{"compound": "amorphous Hf0.42Si0.27B0.21Zr0.1OxNy (N/(N+O) = 0.44)", "method": "ML-r2SCAN with HSE06's shift", "remark": "a learned potential made the glass; this method failed a lab check", "predicted Tauc gap energy ET [eV]": 3.75}
{"compound": "amorphous Si41B38Ti21 oxide", "method": "ML-r2SCAN with HSE06's shift", "remark": "a learned potential made the glass; this method failed a lab check", "predicted Tauc gap energy ET [eV]": 4.88}